{"formula": "LaAlₓSc₁₋ₓO₃ (x = 0.25)/SrₓPb₁₋ₓZrO₃ (x = 0.5) (substrate: PbHfO₃(001))", "xc": "an ML model of a dielectric-dependent hybrid+SOC", "remark": "this method failed a lab check", "valence band offset Ev(first layer) − Ev(second layer) [eV]": -0.80}
{"formula": "LaₓBi₁₋ₓInO₃ (x = 0.5)/PbSnₓTi₁₋ₓO₃ (x = 0.5) (substrate: KTaO₃(001))", "xc": "an ML model of a dielectric-dependent hybrid+SOC", "remark": "this method failed a lab check", "valence band offset Ev(first layer) − Ev(second layer) [eV]": -0.02}
{"formula": "β-(AlₓGa₁₋ₓ)₂O₃ (x = 0.75)/β-Al₁.₂₅In₀.₂₅Ga₀.₅O₃ (substrate: β-Ga₂O₃(010))", "xc": "an ML model of a dielectric-dependent hybrid+SOC", "remark": "this method failed a lab check", "valence band offset Ev(first layer) − Ev(second layer) [eV]": 0.02}
{"formula": "β-AlInₓGa₁₋ₓO₃ (x = 0.25)/β-ScGaO₃ (substrate: β-Al₀.₅Ga₁.₅O₃(010))", "xc": "an ML model of a dielectric-dependent hybrid+SOC", "remark": "this method failed a lab check", "valence band offset Ev(first layer) − Ev(second layer) [eV]": -0.19}